Crystal	Space group	Functional	Specific surface energy [J/m²]
(110)-oriented RuAg3Re3MnHf8 surface	P4/mmm	ML-DFT-r2SCAN	2.2